amorphous SiBOxNy (Si:B = 62:38, O:N = 77:23) by ML-r2SCAN+rVV10 (remark: a learned potential made the glass) => density ρ 2.20 g/cm^3
amorphous P95N5 oxide by ML-r2SCAN+rVV10 (remark: a learned potential made the glass) => density ρ 2.60 g/cm^3
amorphous Ge14As7Se58Te21 by ML-r2SCAN+rVV10 (remark: a learned potential made the glass) => density ρ 4.60 g/cm^3
amorphous SiLaCaOxNy (Si:La:Ca = 58:30:12, O:N = 88:12) by ML-r2SCAN+rVV10 (remark: a learned potential made the glass) => density ρ 4.00 g/cm^3
amorphous Nb0.84La0.13Ti0.03O2.355 by ML-r2SCAN+rVV10 (remark: a learned potential made the glass) => density ρ 4.57 g/cm^3
amorphous Al48Te29Se23 oxide by ML-r2SCAN+rVV10 (remark: a learned potential made the glass) => density ρ 4.23 g/cm^3
amorphous Mg0.56Ca0.44O by ML-r2SCAN+rVV10 (remark: a learned potential made the glass) => density ρ 2.91 g/cm^3
amorphous Al45Si32Mg23 oxide by ML-r2SCAN+rVV10 (remark: a learned potential made the glass) => density ρ 2.83 g/cm^3
amorphous Co16Fe51Nb11Ti22 by ML-r2SCAN meta-GGA (remark: a learned potential made the glass) => density ρ 7.28 g/cm^3
amorphous Si-La-O (cation ratio Si:La = 96:4) by ML-r2SCAN+rVV10 (remark: a learned potential made the glass) => density ρ 2.39 g/cm^3
amorphous Hf0.37La0.29Zr0.26Al0.08O1.815 by ML-r2SCAN+rVV10 (remark: a learned potential made the glass) => density ρ 7.00 g/cm^3
amorphous Mg36Sb15Te49 by ML-r2SCAN+rVV10 (remark: a learned potential made the glass) => density ρ 4.74 g/cm^3
amorphous Sn0.8Mg0.12Zn0.08O1.8 by ML-r2SCAN+rVV10 (remark: a learned potential made the glass) => density ρ 6.25 g/cm^3
amorphous Al39La32Hf29 oxide by ML-r2SCAN+rVV10 (remark: a learned potential made the glass) => density ρ 6.23 g/cm^3
amorphous Pb52Ta37As11 oxide by ML-r2SCAN+rVV10 (remark: a learned potential made the glass) => density ρ 7.76 g/cm^3
amorphous Ti70Bi22W8 oxide by ML-r2SCAN+rVV10 (remark: a learned potential made the glass) => density ρ 5.55 g/cm^3
amorphous In7Ta11Te82 by ML-r2SCAN+rVV10 (remark: a learned potential made the glass) => density ρ 6.01 g/cm^3
amorphous Sn47Ge40Al13 oxide by ML-r2SCAN+rVV10 (remark: a learned potential made the glass) => density ρ 5.32 g/cm^3
amorphous Fe29Nb14Si49Ti8 by ML-r2SCAN meta-GGA (remark: a learned potential made the glass) => density ρ 5.84 g/cm^3
amorphous Si81Fe19 oxynitride with 25% N by ML-r2SCAN+rVV10 (remark: a learned potential made the glass) => density ρ 2.86 g/cm^3
amorphous As13Ge54S14Se19 by ML-r2SCAN+rVV10 (remark: a learned potential made the glass) => density ρ 4.62 g/cm^3
amorphous Ge41S19Sb40 by ML-r2SCAN+rVV10 (remark: a learned potential made the glass) => density ρ 5.18 g/cm^3
amorphous Si0.7Hf0.14Ge0.11P0.05O2.025 by ML-r2SCAN+rVV10 (remark: a learned potential made the glass) => density ρ 3.16 g/cm^3
amorphous Ba60Zn21Se19 oxide by ML-r2SCAN+rVV10 (remark: a learned potential made the glass) => density ρ 5.43 g/cm^3